Ti2Ir3Os (Cmcm, orthorhombic) was studied in ML-DFT (r2SCAN), where its plasmonic quality −ε1/ε2 at 633 nm equals 0.00.